Approximate values from a learned model for possibly hypothetical materials

compound  theory  valence offset (film less substrate) [eV]
SrO(100)/SiS2(010) junction  ML-r2SCAN+rVV10 with HSE06 band edges  2.04
cubic ZrO2(110)/La2Zr2O7(110) junction  ML-r2SCAN+rVV10 with HSE06 band edges  0.56
K2PtS2(011)/GaAs(111)A junction, fit 2  ML-r2SCAN+rVV10 with HSE06 band edges  -0.94
Fm-3m Cs2PbCl6(111) on C2/m Y2Si2O7(010)  ML-r2SCAN+rVV10 with HSE06 band edges  -1.12